Machine-learning estimates, not calculations

At the ML-predicted r2SCAN+rVV10 level, Ta(110) (Im-3m)/PdGa(100) (P213) shows a work of interfacial separation of 3.67 J m-2.

At the ML-predicted r2SCAN+rVV10 level, Zr3O(11-23) (R-3c)/Cu2CdSiTe4(001) (I-42m) (remark: this method failed a lab check: work of separation) shows a work of interfacial separation of 2.24 J m-2.

At the ML-predicted r2SCAN+rVV10 level, LaRu2(110) (Fd-3m)/LiPd(10-10) (P-6m2) shows a work of interfacial separation of 3.12 J m-2.

According to ML-predicted r2SCAN+rVV10, BaI2(001) (Pnma)/BaMg2P2(0001) (P-3m1) has a work of interfacial separation of 0.39 J m-2.

According to ML-predicted r2SCAN+rVV10, Pm-3m PrHg(111) on Fm-3m SrF2(111) (remark: this method failed a lab check: work of separation) has a work of interfacial separation of 0.58 J m-2.

According to ML-predicted r2SCAN+rVV10, TiTc(111) (Pm-3m)/YGa2(0001) (P6/mmm) has a work of interfacial separation of 4.65 J m-2.

At the ML-predicted r2SCAN+rVV10 level, Ta(110) (Im-3m)/ZrSe2(0001) (P-3m1) (remark: this method failed a lab check: work of separation) shows a work of interfacial separation of 1.9 J m-2.

At the ML-predicted r2SCAN+rVV10 level, Ru(10-11) (P63/mmc)/CoAl(110) (Pm-3m) shows a work of interfacial separation of 4.83 J m-2.

According to ML-predicted r2SCAN+rVV10, V3Ge(100) (Pm-3n)/TaSi2(10-11) (P6422) has a work of interfacial separation of 3.94 J m-2.

At the ML-predicted r2SCAN+rVV10 level, Ti2Se(010) (Pnnm)/InSe(0001) (R3m) (remark: this method failed a lab check: work of separation) shows a work of interfacial separation of 1.64 J m-2.

According to ML-predicted r2SCAN+rVV10, Au(111) (Fm-3m)/LaB6(111) (Pm-3m) has a work of interfacial separation of 1.86 J m-2.

According to ML-predicted r2SCAN+rVV10, V3B4(112) (Immm)/PrOCl(001) (P4/nmm) (remark: this method failed a lab check: work of separation) has a work of interfacial separation of 0.51 J m-2.

According to ML-predicted r2SCAN+rVV10, NbTe2(20-1) (C2/m)/NiSb(10-11) (P63/mmc) has a work of interfacial separation of 1.12 J m-2.

At the ML-predicted r2SCAN+rVV10 level, Cr(100) (Im-3m)/Ra(110) (Im-3m) shows a work of interfacial separation of 1.17 J m-2.

According to ML-predicted r2SCAN+rVV10, R-3m RbHoO2(10-14) on I4/mcm Ba3SiO5(112) has a work of interfacial separation of 0.7 J m-2.

At the ML-predicted r2SCAN+rVV10 level, NdHg(100) (Pm-3m)/V2GaC(0001) (P63/mmc) shows a work of interfacial separation of 3.06 J m-2.

At the ML-predicted r2SCAN+rVV10 level, Cmcm ZrSi2(001) on Fm-3m Pt(110) shows a work of interfacial separation of 4.76 J m-2.

At the ML-predicted r2SCAN+rVV10 level, Na(110) (Im-3m)/YTaO4(001) (P2/c) (remark: this method failed a lab check: work of separation) shows a work of interfacial separation of 0.7 J m-2.

At the ML-predicted r2SCAN+rVV10 level, HfSe3(10-1) (P21/m)/InP(110) (F-43m) shows a work of interfacial separation of 0.59 J m-2.

According to ML-predicted r2SCAN+rVV10, Nb3Au(111) (Pm-3n)/W(111) (Pm-3n) has a work of interfacial separation of 6.36 J m-2.

According to ML-predicted r2SCAN+rVV10, C2/c BiO2(100) on P-4m2 Si3Ge(112) [diamond structure (110)] has a work of interfacial separation of 2.24 J m-2.

At the ML-predicted r2SCAN+rVV10 level, Pt3Sn(111) on LaOBr(001) (matlockite structure) (remark: this method failed a lab check: a work of adhesion's change between two substrates) shows a work of separation (WoS) of 0.43 J m-2.

According to ML-predicted r2SCAN+rVV10, P63/mmc ScTe(10-10) on R-3m GaGeTe(0001) (remark: this method failed a lab check: work of separation) has a work of interfacial separation of 0.19 J m-2.

At the ML-predicted r2SCAN+rVV10 level, SrCaGe(100) (Pnma)/CsS(010) (Immm) shows a work of interfacial separation of 0.51 J m-2.

At the ML-predicted r2SCAN+rVV10 level, Ibam Ba2ZnSb2(110) on P42/mnm MgF2(110) shows a work of interfacial separation of 0.55 J m-2.

At the ML-predicted r2SCAN+rVV10 level, R-3m Pt2Te3(0001) on P63/m Nb3Se4(11-20) shows a work of interfacial separation of 0.31 J m-2.

According to ML-predicted r2SCAN+rVV10, TiIr3(110) (Pm-3m)/VIr3(100) (Pm-3m) has a work of interfacial separation of 6.01 J m-2.

According to ML-predicted r2SCAN+rVV10, ZrTe(10-10) (P-6m2)/LaOF(001) (P4/nmm) (remark: this method failed a lab check: work of separation) has a work of interfacial separation of 0.53 J m-2.

According to ML-predicted r2SCAN+rVV10, Ti4O5(101) (I4/m)/AgScSe2(0001) (P-3m1) (remark: this method failed a lab check: work of separation) has a work of interfacial separation of 1.77 J m-2.

According to ML-predicted r2SCAN+rVV10, TiSi2(001) (Fddd)/NbGe2(0001) (P6222) has a work of interfacial separation of 4.33 J m-2.

According to ML-predicted r2SCAN+rVV10, Pt(100) (Fm-3m)/Y2Si2O7(110) (C2/m) (remark: this method failed a lab check: work of separation) has a work of interfacial separation of 1.21 J m-2.

At the ML-predicted r2SCAN+rVV10 level, PbTiO3(100) (P4mm)/ZnCl2(010) (Pna21) shows a work of interfacial separation of 0.7 J m-2.